Crystal & Space group & Theory & Result \\
\hline
Cs₆Ba₉Sr₂₁Ir₁₄Pd & C2/m & ML-r2SCAN & energy width ΔE of the hyperbolic window 0.000 eV \\
BiCa₂VO₆ & Pnma & ML-r2SCAN & me* along c 3.0 m_e \\